Neural-network predictions for possibly hypothetical materials (not simulated directly):

ML-r2SCAN+rVV10 gives amorphous Si0.94H0.06 (density 2.196 g/cm³) (remark: a learned potential made the glass) a formation energy of 0.27 eV atom⁻¹.
ML-r2SCAN+rVV10 with HSE06 band edges gives Al(111) on LiGaO2(010) (β-NaFeO2 structure) an n-type Schottky barrier height of 0.85 eV.
ML-PBEsol predicts that the (100) AgAsS surface (Ccc2) has a γ_surf of 0.24 J m⁻².
ML-HSE06 gives SiGeCO2 (I41/amd) a clamped-ion dielectric permittivity ε(∞) of 3.66.
an ML model of a dielectric-dependent hybrid with spin–orbit coupling gives the junction between SrGeO3 and NaTaO3 (substrate: LaAl0.75Ga0.25O3(001)) (remark: this method failed a lab check) a VBO (SrGeO3 relative to NaTaO3) of 0.49 eV.
ML-r2SCAN+rVV10 predicts that amorphous Bi56Co32Ti12 oxide (remark: a learned potential made the glass) has an elastic modulus (E) of 57 GPa.
ML-r2SCAN+rVV10 predicts that Ni(110) [Fm-3m] grown on Os(0001) [P63/mmc] (remark: this method failed a lab check) has a work of separation W_sep of 4.97 J m⁻².
ML-r2SCAN predicts that ScReSi (Pnma) has a ΔE_f of -0.70 eV atom⁻¹.
ML-vdW-DF-cx predicts that Hf2Po2C (R-3m) has a ΔE_f of -0.64 eV atom⁻¹.
ML-r2SCAN gives Zr3Ru2Ga (P4/mmm) a B_0 of 157 GPa.
ML-r2SCAN gives the Y2C/BeTe(001) contact an interfacial energy σ of -0.86 J m⁻².
ML-r2SCAN gives HfZnZr (C2/m) a plasma energy ħω_p of 3.23 eV.
ML-r2SCAN gives a crystalline CrC/a-ZrO2 gate stack, interfacial oxygen 7 nm⁻² (remark: a learned potential made the glass; this method failed a lab check) a WF_eff of 4.47 eV.
ML-r2SCAN gives Al3Ir on amorphous Al2O3 (remark: a learned potential made the glass) a work per unit area to separate the interface without relaxation of 1.78 J m⁻².
ML-r2SCAN predicts that Sc2CuAs (P21/m) has a predicted band-gap energy of 0.00 eV.
ML-HSE06 gives the (100) rubidium pentafluoroaluminate surface (P4/mmm) (from the bulk band edges) an E_vac − E_VBM of 7.15 eV.
ML-r2SCAN predicts that SnIr2O6 (Pbcn) has a ΔE_f of -1.14 eV atom⁻¹.
ML-HSE06 predicts that substitutional F on the O site in alpha-zirconium tungstate (remark: further charges may be stable) has an acceptor ionization energy (-/0) of 4.77 eV.
ML-r2SCAN+rVV10 with HSE06 band edges predicts that CaS(100) [Fm-3m] on BaMg2P2(10-11) [P-3m1] has a VBO (CaS relative to BaMg2P2) of -1.28 eV.
ML-r2SCAN predicts that a neutral Pb vacancy in Ca7PbMo8O32 (I-4) (Pb-rich regime) has a formation energy E_f of 5.93 eV.
ML-r2SCAN gives LiAlGeO4 (P4122) a m_h* of 3.5 m0.
ML-r2SCAN on a learned potential's paths gives N vacancy hopping in Ti3GaCN (P-3m1) (path: the easiest) an E_m of 4.06 eV.
ML-r2SCAN gives the (102) Li4Tl3Pb surface (I4/mmm) a DFT-r2SCAN OOH adsorption energy of 2.17 eV.
ML-r2SCAN predicts that Pt5ZnGe (P4/mmm) has a B_0 of 218 GPa.
ML-r2SCAN on a learned potential's paths gives Ge vacancy hopping in MgAl2Ge2 (P-3m1) (path: the easiest) an E_m of 1.24 eV.
ML-HSE06 gives Gd11Y5S24 (C2) a clamped-ion dielectric permittivity ε(∞) of 5.95.
ML-r2SCAN gives Rh3TaC3O (R3m) a predicted band-gap energy of 0.00 eV.
ML-r2SCAN+rVV10 gives WC(10-10) [P-6m2] grown on FeS2(100) [Pa-3] (remark: this method failed a lab check) a work of separation W_sep of 1.92 J m⁻².
ML-r2SCAN+rVV10 with HSE06 band edges gives BaGeO3(001) [P212121] on TaBO4(110) [I41/amd] a VBO (BaGeO3 relative to TaBO4) of 0.39 eV.
ML-r2SCAN gives Ti2NiB2 (Cmmm) a plasma energy ħω_p of 4.15 eV.
ML-r2SCAN+rVV10 predicts that Ag(111) in contact with Mo2B(101) (remark: this method failed a lab check) has a work of separation W_sep of 2.74 J m⁻².
ML-r2SCAN gives the (221) surface of V4N (Cmce) a WF of 4.25 eV.